Output of a DFT surrogate for materials that may not exist (not calculations).

* In0.8125Ga0.1875As/In0.1875Al0.8125As0.5Sb0.5 heterostructure, (001) orientation, at the in-plane lattice constant of GaAs: ML-HSE06 + SOC (remark: this method failed a lab check) Ev(In0.8125Ga0.1875As) - Ev(In0.1875Al0.8125As0.5Sb0.5) -0.1 eV